# Neural-network predictions for possibly hypothetical materials

Zr6Ti9CrC8 (C2/m) | ML-DFT (PBEsol) | energy of formation: -0.6 eV per atom
MnSb2Nb2O9 (Cmc21) | ML-hybrid DFT (HSE06) | electronic permittivity: 5.1
GdLuGaTlO6 (P21) | ML-hybrid DFT (HSE06) | predicted band gap: 3.3 eV
TiPtPd14 (P4/mmm) | ML-DFT (r2SCAN) | plasma frequency: 4.5 eV
wurtzite-stannite Cu2CdSiS4, nickel at the cadmium position | ML-DD-RSH-CAM (remark: further charges may be stable) | transition level above valence band (0/-1): 2.2 eV
PuSeBr3 (P2/c), temperature: 300 | ML-r2SCAN+rVV10 | mean lattice thermal conductivity with one isotope of each element at 300 K by the Boltzmann equation in r2SCAN: 0.6 W/(m K)
Co4C (R-3m), (10-14) surface | ML-DFT (r2SCAN) | work function: 4.6 eV
ZnIn2SnP4 (I-42m), carbon at the phosphorus position | ML-hybrid DFT (HSE06) (remark: further charges may be stable) | transition level above valence band (0/-1): 0.0 eV
Zn2RhF8 (C2/m) | ML-hybrid DFT (HSE06) | electronic permittivity: 2.8
Fm-3m Ar(100) on R-3m CdCl2(0001) | ML-r2SCAN+rVV10 with HSE06 band edges | valence offset (film less substrate): -2.2 eV
calcium monotelluride (Fm-3m), tellurium self-interstitial | ML-DD-RSH-CAM (remark: further charges may be stable) | transition level above valence band (+1/0): 0.3 eV
NaLiSc2Ge4S12 (P1) | ML-r2SCAN+rVV10 | predicted band gap: 2.4 eV
SrBi3CuS6 (Pmc21) | ML-DFT (r2SCAN) (remark: without LO-TO splitting) | top optical phonon: 307 cm⁻¹
Sr0.5Pb0.5Zr0.5Hf0.5O3/CaZrO3, strained to BiGa0.75In0.25O3 (001) | an ML model of a dielectric-dependent hybrid + spin-orbit coupling (remark: this method failed a lab check) | hole barrier from the first layer into the second: 1.3 eV
hcp molybdenum, Ca at infinite dilution | ML-DFT (r2SCAN) | heat of solution from its element: 3.2 eV
monolayer MoSi2N4 on VTe2 | ML-r2SCAN+rVV10 with HSE06 band edges (remark: this method failed a lab check) | electron barrier: 1.1 eV
YCrNbO7 (P2/c), (010) surface, from the bulk band edges | ML-r2SCAN+rVV10 | ionization potential: 8.1 eV
Zr5Pb3Sb (P63/mcm) | ML-DFT (r2SCAN) | plasma frequency: 2.5 eV
Ba2ZrTiO6 (Fm-3m), nitrogen at the oxygen position | ML-hybrid DFT (HSE06) (remark: further charges may be stable) | transition level above valence band (0/-1): 1.6 eV
non-crystalline S-Ta-As (29 at.% Ta and 6 at.% As, balance S) | ML-r2SCAN+rVV10 (remark: a learned potential made the glass) | formation energy: -0.9 eV/atom
VPt contact to ZnTe (110) | ML-DFT (r2SCAN) | interface energy: 1.2 J/m²
ZrNi2Ga contact to β-Ga2O3 (100) | ML-DFT (r2SCAN) | interface energy: -0.9 J/m²
non-crystalline Se-Si-S (33 at.% Si and 32 at.% S, balance Se) | ML-r2SCAN+rVV10 (remark: a learned potential made the glass) | density: 2.6 g/cm³
ZrCuAg2 (Pmm2) | ML-DFT (r2SCAN) | bulk modulus: 118 GPa
Sr8As5H (I-4) | ML-r2SCAN+rVV10 | shear modulus: 26 GPa
Ni6YTe2 (I4mm) | ML-DFT (r2SCAN) | bulk modulus: 120 GPa
CoGa6 (Ccce), (111) surface | ML-DFT (PBEsol) | work function: 4.3 eV
monolayer ZrS2/Cr (110) | ML-r2SCAN+rVV10 | unrelaxed work of separation: 2.9 J/m²
gallium orthotantalate (P2/c), hydrogen at the oxygen position | ML-r2SCAN with HSE06 band edges (remark: further charges may be stable) | transition level above valence band (+1/0): 4.4 eV
interface between RhTi and amorphous HfO2, with 4.5 interfacial O atoms per nm² | ML-DFT (r2SCAN) (remark: a learned potential made the glass; this method failed a lab check) | effective work function: 4.1 eV
AuBr bilayer | ML-r2SCAN+rVV10 (remark: this method failed a lab check) | work of separation: 0.25 J/m²
Rb3Sr2Ga4Ag9Te17 (Pnma) | ML-DFT (r2SCAN) | energy of formation: -0.6 eV per atom